* Rb3In2Cl6Br3 [P-3m1], (10-10) surface: ML-r²SCAN+rVV10 surface energy 0.18 J/m²
* film of BaSnO3 (100) [Pm-3m] on La2O3 (110) [Ia-3]: ML-r²SCAN+rVV10 with HSE06 band edges valence offset (film less substrate) -0.40 eV
* triclinic Na5GeP3Pd3S15 [No. 2]: ML-DFT (r2SCAN) electronic permittivity 4.93
* monoclinic PbMg15Ta32S96 [No. 5]: ML-DFT (r2SCAN) predicted band gap 1.01 eV
* orthorhombic C3H9F6N3O2V2 [No. 17], neutral O vacancy, O-rich: ML-r²SCAN+U+rVV10 defect formation energy 3.63 eV
* trigonal MgZn7O8 [No. 156], Al incorporated on the Zn sublattice: ML-DD-RSH-CAM (remark: further charges may be stable) transition level above valence band (+1/0) 4.34 eV
* hexagonal CaAl3Si5 [No. 180]: ML-DFT (r2SCAN) energy of formation -0.03 eV per atom
* cubic RuRhGaSi [No. 216]: ML-DFT (r2SCAN) bulk modulus 243 GPa
* triclinic Hf3ZrTl4SnO12 [No. 2], (10-1) facet, from the bulk band edges: ML-r²SCAN+U ionization potential 5.19 eV
* amorphous W37Fe22B29Si12: ML-DFT (r2SCAN) (remark: a learned potential made the glass) formation energy 0.03 eV/atom
* La2YbH8 [Immm], (011) surface: ML-DFT (r2SCAN) work function 2.79 eV
* NiAl(110) on Al2SiO5(001) (andalusite structure): ML-r²SCAN+rVV10 (remark: this method failed a lab check) work of separation 0.91 J/m²
* ML MoSSe (Se side down) contacted by Pb (100): ML-r²SCAN+rVV10 with HSE06 band edges (remark: this method failed a lab check) electron barrier 0.64 eV
* Ca3Te2S [P-3m1]: ML-r²SCAN+rVV10 mean electron mass 0.39 electron masses
* cubic NaYRuH6 [No. 216]: ML-DFT (r2SCAN) static permittivity 11.9
* interface between TiCu and O-terminated diamond (001): ML-DFT (r2SCAN) interface energy -5.84 J/m²
* orthorhombic TaF5 (tantalum pentafluoride) [No. 62], (101) facet: ML-r²SCAN+rVV10 surface energy 0.18 J/m²
* tetragonal YLu3Ge16 [No. 141]: ML-DFT (r2SCAN) predicted band gap 0.00 eV
* monoclinic AgInSnTe3 [No. 11]: ML-r²SCAN+rVV10 plasma frequency 1.65 eV
* triclinic Li6Hf2B2O11 [No. 2]: ML-DD-r²SCANH predicted band gap 7.52 eV
* monoclinic K3CeSe5S22 [No. 4]: ML-hybrid DFT (HSE06) predicted band gap 2.39 eV
* Ag2MgInS4 [I-4]: ML-DFT (r2SCAN) plasma frequency 1.72 eV
* GaAsP (18.75% P)/InAsP (68.75% P), (110) orientation, at the in-plane lattice constant of InP: ML-HSE06+SOC (remark: this method failed a lab check) electron barrier from the first layer into the second 0.10 eV
* Y4N2S3 [C2/m], (31-2) surface, from the bulk band edges: ML-hybrid DFT (HSE06) ionization potential 5.13 eV